Learned estimates of DFT results for possibly hypothetical materials

When orthorhombic BaMg4Ga2 [Cmmm] is calculated with ML-r2SCAN, the universal anisotropy index A^U is 0.7.